SrFe₂Mg₉ [P6/mmm, No. 191] by ML-r2SCAN → average sound velocity 3.42 km/s
magnesium gallium selenide (MgGa₂Se₄) [Cccm, No. 66] by ML-r2SCAN+rVV10 → average sound velocity 2.45 km/s
Sr₂AgNiAl₄ [Amm2, No. 38] by ML-r2SCAN → average sound velocity 3.24 km/s
Zn₃Cu₂Ge₃RhAu₃ [F4̄3m, No. 216] by ML-r2SCAN → average sound velocity 1.43 km/s
MnCoP₈ [P1̄, No. 2] by ML-r2SCAN → average sound velocity 5.95 km/s
Ga2Zn2Si [P-3m1] by ML-r2SCAN → average sound velocity 2.19 km/s
Ru6ZnAl5 [Cmmm] by ML-r2SCAN → average sound velocity 4.09 km/s
HfVPd₃Pt₃ [P6₃/mmc, No. 194] by ML-r2SCAN → average sound velocity 2.61 km/s